Machine-learning estimates for materials that may not exist (not first-principles results)

formula & space group & functional & remark & result \\
\hline
orthorhombic Cr3Co5Sn6Te2O24 & Pmna & ML-r²SCAN+U & - & incompressibility 174 GPa \\
rhombohedral RbErS2(0001)/tetragonal Zr3GeO8(001) & - & ML-r²SCAN+rVV10 with HSE06 band edges & 4f levels left out & valence band offset ΔEv (positive if lower in Zr3GeO8) 4.83 eV \\
In0.125Ga0.875P/In0.125Al0.25Ga0.625P on AlAs0.1875P0.8125(110) & - & ML-HSE06+SOC & this method failed a lab check & conduction band offset ΔEc (positive if lower in In0.125Ga0.875P) -0.14 eV \\
monoclinic TlIrOCl4 & C2/m & ML-r²SCAN+U & - & estimated bandgap 0.00 eV \\
NaTl2AgI4 & P2/m & ML-HSE06 & - & estimated bandgap 2.70 eV \\
YIr on BAs(110) & - & ML-r²SCAN & - & interfacial energy γ -0.05 J/m² \\
CdW on amorphous HfSiO4 & - & ML-r²SCAN & a learned potential made the glass; this method failed a lab check & effective work function (EWF) 4.04 eV \\
orthorhombic Zr6RuZn5 (132) surface & Cmmm & ML-r²SCAN & - & work function Φ 4.15 eV \\